Estimates, from a fitted model

Columns: ML-estimated elastic constant c44 [GPa]; ML-estimated Debye characteristic temperature [kelvin]; ML-estimated bulk modulus [GPa]; ML-estimated volume per atom [Å³/atom]; ML-estimated highest optical phonon frequency [cm⁻¹]
Co0.98Mg0.01Ca0.01Ge0.03Si0.97O3: 71 590 130 10.65 1047
cubic EuSi₁₂ (space group Fm-3m, cubic): 52 460 91 18.82 486
CsMn₀.₉₉Fe₀.₀₁H₃: 11.0 230 20.4 17.16 1364
cubic Ce₀.₁Tm₀.₉Zn (space group Pm-3m, cubic): 48.5 240 67 22.1 171
Ho4TiSi4O16: 73 520 163 12.14 1028
MgCa₂SiP₂O₁₀: 49.4 630 111 11.31 1202
Cd1.95Mg0.05Ge: 24.8 210 58 22.7 184
cubic Ti₂MnGa (space group Fm-3m, cubic): 86 390 128 15.06 287
Al₀.₈Co₄.₄₂₄Ir₁.₈₉₆W₀.₈₈: 181 430 260 12.38 304
Si₀.₄Pt₀.₆: 64 280 214 14.87 415
VI₂.₂₆Ag₀.₆₁: 8.5 130 22.9 30.7 226
B₃Te₆As₇: 11.7 190 24.1 25.2 718
Li₂Pr₂NiSb₂O₁₀: 70 460 131 11.62 766
Al0.4Y0.6N: 99 540 152 13.26 743